None of the values below was calculated or measured; each is a machine-learned estimate of what the named method would yield. Some random noise has been added.

The ML-estimated r2SCAN functional places the segregation energy (final minus initial energy as the dopant leaves the semiconductor interior for the best interface site) for one Sb atom in place of a host Si atom at the interface between ScNiSi (relaxed from COD 1523283) and Si(100) (remark: an idealized interface) at -0.78 eV.
The value we adopt for the ML-estimated r2SCAN+rVV10 relaxed separation energy per unit area of a layer of Cu(111) on a substrate of MoSi-terminated Mo3Si(001) (A15 structure) with F at a coverage of 0.41 ML sandwiched between them (remark: this method has passed no lab check, and failed one on pairs that react) is 1.1 J m⁻².
Q: What is the ML-estimated HSE06 pairing energy (neutral defects, energy cost of separating the pair) for the complex formed by Ta at an interstitial site and Si on the Al site in rhombohedral lanthanum aluminate (R-3c)? A: about 0.4 eV.
Based on ML-estimated r2SCAN, the segregation energy per atom (most stable interface position minus a position inside the semiconductor) for the ZrGe2/Ge(110) heterointerface hosting substitutional N (remark: an idealized interface) is estimated at -2.1 eV.
